A fitted model's guesses for real and hypothetical materials (not simulated directly):

ML-DFT-r2SCAN gives a (0 1 0)-oriented Bi2CuSbS5 surface (Cmc2_1) a specific surface energy of 0.3 J m-2.
ML-DFT-r2SCAN predicts that a (1 1 1)-oriented Np2Ta15Ga6As4P3 surface (I4/mcm) has a specific surface energy of 2.0 J m-2.